crystal; theory; remark; estimated Tauc gap [eV]
amorphous Ge16Ga7Te77; ML-r²SCAN with HSE06's shift; "a learned potential made the glass; this method failed a lab check"; 0.6
amorphous Hf-Te-La-Sr-O (cation ratio Hf:Te:La:Sr = 34:30:20:16); ML-r²SCAN with HSE06's shift; "a learned potential made the glass; this method failed a lab check"; 4.0
amorphous germanium-tellurium-selenium (12 at.% Ge, 62 at.% Te and 26 at.% Se); ML-r²SCAN with HSE06's shift; "a learned potential made the glass; this method failed a lab check"; 0.7
amorphous Si₃₀.₈Zr₇.₂O₃₃.₄N₂₈.₅; ML-r²SCAN with HSE06's shift; "a learned potential made the glass; this method failed a lab check"; 3.8
amorphous Ni62Al38 oxide; ML-r²SCAN with HSE06's shift; "a learned potential made the glass; this method failed a lab check"; 4.2
amorphous Fe94Hf6 oxide; ML-r²SCAN with HSE06's shift; "a learned potential made the glass; this method failed a lab check"; 3.8
amorphous Te72Hf28 oxide; ML-r²SCAN with HSE06's shift; "a learned potential made the glass; this method failed a lab check"; 3.7
amorphous Te-doped Ta₂O₅ (12 cation % Te); ML-r²SCAN with HSE06's shift; "a learned potential made the glass; this method failed a lab check"; 4.5